A fitted model's guesses for known or invented materials (not calculations)

ML-r²SCAN on a learned potential's paths gives Ca migration by the vacancy mechanism in CaRu2P2 (space group I4/mmm) (path: the easiest) a migration barrier of 2.3 eV.

ML-r²SCAN on a learned potential's paths predicts that P migration by the vacancy mechanism in ZnP2 (space group C2/c) (path: the easiest) has a migration barrier of 1.0 eV.

ML-r²SCAN on a learned potential's paths gives N vacancy hopping in Zr₈SiN₇ (space group P4̄2m) (path: the easiest) a migration barrier of 2.6 eV.

ML-r²SCAN on a learned potential's paths predicts that Ta vacancy hopping in Nb₂Ta₁₃ (space group P4₂/mnm) (path: the easiest) has a migration barrier of 1.0 eV.

ML-r²SCAN on a learned potential's paths predicts that Hf vacancy hopping in Hf₂ZnO₅ (space group Cc) (ion charge: 2, path: the easiest) has a migration barrier of 2.7 eV.

ML-r²SCAN on a learned potential's paths predicts that diffusion of interstitial Pd in Pt₃PdGe₂ (space group Pmc2₁) (path: the easiest) has a migration barrier of 0.6 eV.

ML-r²SCAN on a learned potential's paths predicts that Sr vacancy hopping in SrO (strontium oxide) (space group Fm3̄m) (ion charge: 2, path: the easiest) has a migration barrier of 1.8 eV.

ML-r²SCAN on a learned potential's paths gives Ir vacancy hopping in Ir₄Al (space group I4/m) (path: the easiest) a migration barrier of 2.4 eV.

ML-HSE06 on a learned potential's paths gives O vacancy hopping in Ho₂BaO₄ (space group Pnma) (ion charge: -2, path: the easiest) a migration barrier of 0.6 eV.

ML-r²SCAN+rVV10 on a learned potential's paths gives C vacancy hopping in C₁₃H₁₅BrO₃ (space group P2₁) (ion charge: 2, path: the easiest) a migration barrier of 0.9 eV.

ML-r²SCAN on a learned potential's paths predicts that Na vacancy hopping in ordered NaTa₀.₇₅Nb₀.₂₅O₃ (space group R3) (ion charge: 1, path: the easiest) has a migration barrier of 1.2 eV.

ML-HSE06 on a learned potential's paths gives diffusion of interstitial Ag in Ag₃PSe₄ (space group P4̄3n) (ion charge: 1, path: the easiest) a migration barrier of 0.1 eV.

ML-r²SCAN+rVV10 on a learned potential's paths predicts that Sb vacancy hopping in SnBaSb₂ (space group P4/nmm) (path: the easiest) has a migration barrier of 0.5 eV.

ML-HSE06 on a learned potential's paths predicts that diffusion of interstitial S in LuCsS₂ (space group P6₃/mmc) (path: the easiest) has a migration barrier of 0.4 eV.

ML-HSE06 on a learned potential's paths predicts that K vacancy hopping in InKTe₂ (space group R3̄m) (ion charge: 1, path: the easiest) has a migration barrier of 0.5 eV.

ML-r²SCAN on a learned potential's paths gives Mg vacancy hopping in MgO (magnesium oxide) (space group P6₃mc) (ion charge: 2, path: the easiest) a migration barrier of 1.2 eV.